The following values are all machine-learning estimates of the named functional's results, rather than calculations or measurements. Some random noise has been added.

The ML-predicted HSE prediction for the binding energy (positive if they attract) (between neutral defects) of a defect pair of vanadium substituting for boron and the carbon interstitial in c-BN is 3.34 eV.
Turning to the As_B–Li_i pair in hexagonal BN, the ML-predicted HSE pair binding energy for neutral defects (positive = bound) amounts to about 2.4 eV.
What does ML-predicted HSE give for the E_bind (energy released on pairing) for neutral pair from neutral constituents of F on O's site next to interstitial Pd in ceria (CeO2) (Fm-3m)? 0.5 eV.
The table lists the ML-predicted HSE E_b (positive means attraction) for neutral pair from neutral constituents for a defect pair of the vanadium interstitial and a niobium-on-nitrogen substitution in sinoite (Si2N2O) as 0.36 eV.
At the ML-predicted HSE level, the E_bind for neutral pair from neutral constituents (isolated defects minus complex) for the complex formed by a Bi dopant on an O site and the Pt interstitial (Bi_{O}–Ptᵢ) in hafnon (hafnium silicate) is 6.3 eV.
The ML-predicted HSE binding energy (positive if they attract) (between neutral defects) for interstitial Au next to interstitial Ru in tetragonal SrTiO3 (I4/mcm) is about 2.5 eV.
In ML-predicted HSE, the pairing energy for neutral defects (> 0 is attractive) associated with the vacancy–tantalum complex (v_Zn–Ta_Zn) in zinc blende ZnTe is 2.6 eV.
When the vacancy-vacancy pair (VO–VO) in cuprite Cu2O is treated with ML-predicted HSE, the binding energy (positive if they attract) (between neutral defects) is 0.4 eV.
In the case of a vacancy of Ti next to interstitial H in rutile TiO2 (P42/mnm), the binding energy (positive if they attract) (between neutral defects) from ML-predicted HSE is 4.01 eV.
The ML-predicted HSE functional places the neutral-pair binding energy (positive when the pair is more stable than its separate neutral parts) for single-layer MoTe2 with substitutional Si on the Mo site sitting right next to the Al adatom at 2.88 eV.
Modelling H on O's site next to interstitial W in rutile TiO2 (P42/mnm) with ML-predicted HSE, one finds that the binding energy of the complex (neutral pair from neutral constituents, positive means attraction) is 1.4 eV.
The ML-predicted HSE value of the association energy (energy cost of separating the pair) for neutral defects for interstitial Cr next to interstitial Pd in beta-Si3N4 (P63/m) is 1.7 eV.
Density functional theory with ML-predicted HSE puts the pair binding energy for neutral pair from neutral constituents (energy released on pairing) for a nitrogen–zirconium defect pair (N_O–Zr_Sn) in tetragonal tin monoxide at 0.58 eV.
